Estimates, from a fitted model

For each compound: ML-estimated electron effective mass [m_e]; ML-estimated bulk modulus [GPa]; ML-estimated enthalpy of formation [eV/atom]; ML-estimated dielectric constant
Pb$_{0.9}$Sn$_{0.1}$S (Fm$\bar{3}$m, No. 225), 0.09 52 -0.50 236
SnNa$_2$Se$_2$, 0.46 24.3 -0.90 16.2
Cs$_2$SiS$_3$ (C2/m, No. 12), 1.1 16.0 -1.39 6.8
RbSbTe, 0.49 17.0 -0.64 11.3
SrB$_2$Ti$_3$S$_{10}$, 1.5 39.5 -1.27 19.2
CdHClO$_4$, 0.71 31.4 -0.65 7.3
TeO, 0.36 33.5 -0.81 21.3
Co$_2$SnSe$_4$, 1.4 69 -0.41 21.9